Estimates for ideal, clean interfaces

{"formula": "orthorhombic BaB2Se6(001) on a tetragonal TlInSe2(110) substrate", "xc": "estimated r2SCAN+rVV10", "work of separation [J/m2]": 0.3}
{"formula": "tetragonal TiH2(112) on a fcc Ag(110) substrate", "xc": "estimated r2SCAN+rVV10", "work of separation [J/m2]": 1.69}
{"formula": "tetragonal FeNi(100) on a CsCl-type TmTl(100) substrate", "xc": "estimated r2SCAN+rVV10", "work of separation [J/m2]": 3.71}
{"formula": "β-Mo2N(001) on a rhombohedral Ni3Se2(01-12) substrate", "xc": "estimated r2SCAN+rVV10", "work of separation [J/m2]": 2.05}
{"formula": "β-Mo2N(101) on an orthorhombic YGe(010) substrate", "xc": "estimated r2SCAN+rVV10", "work of separation [J/m2]": 3.27}
{"formula": "α2-Ti3Al(10-10) on an orthorhombic Pd3S(001) substrate", "xc": "estimated r2SCAN+rVV10", "work of separation [J/m2]": 4.42}
{"formula": "hexagonal Cr2AlC(10-10) on a trigonal SiTe2(0001) substrate", "xc": "estimated r2SCAN+rVV10", "work of separation [J/m2]": 1.18}
{"formula": "Imm2 Cu2GeTe3(121) on P3221 SiO2(10-10)", "xc": "estimated r2SCAN+rVV10", "remark": "this method failed a lab check: work of separation", "work of separation [J/m2]": 1.66}
{"formula": "cubic NdSe(100) on a rocksaline MgMoN2(0001) substrate", "xc": "estimated r2SCAN+rVV10", "remark": "this method failed a lab check: work of separation", "work of separation [J/m2]": 1.46}
{"formula": "Fm-3m ScB12(100) on Pm-3m AuZn(111)", "xc": "estimated r2SCAN+rVV10", "work of separation [J/m2]": 2.05}
{"formula": "P6/mmm Li3N(11-20) on I4/mmm Bi2O2Se(101)", "xc": "estimated r2SCAN+rVV10", "work of separation [J/m2]": 1.81}
{"formula": "orthorhombic NbB(001) on a SnSe(100) [Pnma] substrate", "xc": "estimated r2SCAN+rVV10", "remark": "this method failed a lab check: work of separation", "work of separation [J/m2]": 1.74}
{"formula": "Nb2O5(111) (B-type pentoxide type) with a Sc(0001) overlayer", "xc": "estimated r2SCAN+rVV10", "remark": "this method failed a lab check: a work of adhesion's change between two substrates", "work of separation [J/m2]": 3.64}
{"formula": "Pnnm FeAs2(010) on Fm-3m PbS(100)", "xc": "estimated r2SCAN+rVV10", "work of separation [J/m2]": 0.45}
{"formula": "R-3m Y2C(0001) on P63/mmc Sm(0001)", "xc": "estimated r2SCAN+rVV10", "work of separation [J/m2]": 2.01}
{"formula": "Fd-3m HfW2(110) on Pm-3m TaIr3(110)", "xc": "estimated r2SCAN+rVV10", "work of separation [J/m2]": 6.8}